Estimates from a network trained on simulations:

As$_3$Se$_{47}$Si$_{27}$Te$_{23}$ glass by ML-r2SCAN with HSE06's shift (remark: a learned potential made the glass; this method failed a lab check) -> predicted E$_g$ (Tauc) 1.60 eV
Y$_5$Gd$_2$O$_{12}$ (space group C2/m) by ML-r²SCAN (remark: without LO-TO splitting) -> highest optical phonon frequency at Γ 661 cm^-1